All values below are estimates from a machine-learned model of what the named method would give, not calculations or measurements. Some random noise has been added.

Checked the ML-HSE06 pairing energy (isolated defects minus complex) for neutral pair from neutral constituents for the (C_Ge–Si_O) defect complex in rutile germanium dioxide and got 2.74 eV.
Estimated segregation energy per dopant atom for Be on the Si sublattice at the interface between ScIr and silicon (110) (remark: an idealized interface) (ML-r2SCAN): about -1.0 eV.
Property: interstitial binding energy (relative to the existing neutral cluster and a distant neutral interstitial, positive if bound); system: a monovacancy with two In substituted in its first shell in diamond cubic Si (Fd-3m) with a single vanadium interstitial attached; ML-HSE06 value: about 2.2 eV.
The ML-HSE06 prediction for the binding energy (neutral defects, positive if bound) of the complex formed by Ga at the Sc position and Cl at the O position in C-type Sc₂O₃ is 1.3 eV.
Method: ML-HSE06; property: interstitial detachment energy (cost of moving the added interstitial far from the cluster, all species neutral); structure: the ZnV cluster in Si after capturing Mo at an interstitial site; value: 2.7 eV.
With the ML-HSE06 functional, the binding energy Eb for neutral defects (positive = bound) for the (S_Ge–Pdᵢ) defect complex in diamond-cubic germanium (Fd3̄m, No. 227) works out to 1.0 eV.
Within the ML-r2SCAN approximation, the interface segregation energy for substitutional Al on the Si site at the hafnium oxide/silicon (100) interface (remark: an idealized interface; a learned potential made the glass) takes the value -0.7 eV.
Modelling the platinum (001)/zircon-structured hafnium silicate (100) boundary decorated with Cl impurities at 6.8e14 cm⁻² (remark: not checked against measurements) with ML-r2SCAN, one finds that the work of separation (relaxed, with the impurity staying on whichever surface gives the lower energy) is about 0.10 J m-2.
Result for 1L tungsten disulfide containing one Zr atom adsorbed on the sheet and Ca occupying one W site as nearest neighbours, ML-HSE06 level, neutral-pair binding energy: 2.4 eV.
Density functional theory with ML-HSE06 puts the Eb (neutral defects, energy released on pairing) for H on Ge's site next to Y on Si's site in zinc-blende SiGe (F-43m, an ordered alloy) at 3.05 eV.
